Formula & Theory & Remark & Formation energy [eV/atom] \\
\hline
As30S51Si6Te13 glass & ML-r2SCAN+D3 & a learned potential made the glass & -0.13 \\
amorphous Sb83Mg17 oxynitride with 8% N & ML-r²SCAN & a learned potential made the glass & -1.75 \\
SiO2-La2O3 glass (33.3 mol% La2O3, balance SiO2) & ML-r²SCAN & a learned potential made the glass & -3.37 \\
Ge9S22Se69 glass & ML-r2SCAN+D3 & a learned potential made the glass & 0.01 \\
amorphous Al44Mg41Ti11Si4 oxide & ML-r²SCAN & a learned potential made the glass & -3.03 \\
amorphous Ta46Si46Sc8 oxide & ML-r²SCAN & a learned potential made the glass & -2.99 \\
Si0.6Sc0.37Ti0.03OxNy glass (N/(N+O) = 0.07) & ML-r²SCAN & a learned potential made the glass & -3.04 \\
As55Ga14Se31 glass & ML-r2SCAN+D3 & a learned potential made the glass & -0.12 \\
As11Ge10Se15Te64 glass & ML-r2SCAN+D3 & a learned potential made the glass & 0.06 \\
amorphous Ge43As4Te42S11 & ML-r2SCAN+D3 & a learned potential made the glass & 0.01 \\
Al2O3-SiO2-La2O3-Sc2O3 glass (25.4 mol% Al2O3, 16.2 mol% La2O3 and 12.3 mol% Sc2O3, balance SiO2) & ML-r²SCAN & a learned potential made the glass & -3.31 \\
Ga0.86Al0.14OxNy glass (N/(N+O) = 0.31) & ML-r²SCAN & a learned potential made the glass & -1.84 \\
Al0.75Y0.2Ta0.05OxNy glass (N/(N+O) = 0.14) & ML-r²SCAN & a learned potential made the glass & -2.94 \\
Sc2O3-Al2O3-SiO2-Y2O3 glass (31.7 mol% Sc2O3, 25.8 mol% Al2O3 and 9.2 mol% Y2O3, balance SiO2) & ML-r²SCAN & a learned potential made the glass & -3.37 \\
amorphous Si48Sr35Mg17 oxide & ML-r²SCAN & a learned potential made the glass & -3.11 \\
Si0.61Y0.39OxNy glass (N/(N+O) = 0.13) & ML-r²SCAN & a learned potential made the glass & -3.00 \\
amorphous Si71Al29 oxide & ML-r²SCAN & a learned potential made the glass & -2.94 \\
As45Ge10Se45 glass & ML-r2SCAN+D3 & a learned potential made the glass & -0.02 \\
Ge26Sb32Se14Si28 glass & ML-r2SCAN+D3 & a learned potential made the glass & -0.01 \\
amorphous Sb96Ti4 oxynitride with 12% N & ML-r²SCAN & a learned potential made the glass & -1.55 \\
Si0.74La0.14Y0.12OxNy glass (N/(N+O) = 0.26) & ML-r²SCAN & a learned potential made the glass & -2.59 \\
As26Ge38Sb28Si8 glass & ML-r2SCAN+D3 & a learned potential made the glass & -0.01 \\
As35Sb16Te49 glass & ML-r2SCAN+D3 & a learned potential made the glass & 0.09 \\
amorphous Sb62Al38 oxide & ML-r²SCAN & a learned potential made the glass & -2.23 \\